Surrogate-model predictions

ZrSiO4 [I41/amd], complex of Ta on the Si site and Y replacing a Zr atom / surrogate HSE06 (remark: shallow levels aren't counted) / -1/-2 level relative to the VBM 5.85 eV
rhombohedral perovskite LaAlO3, substitutional Fe on the Al site with a vacancy left by a missing La atom as its nearest neighbour / ML-predicted HSE06 (remark: shallow levels aren't counted) / location of ε(-1/-2) above the valence band edge 0.94 eV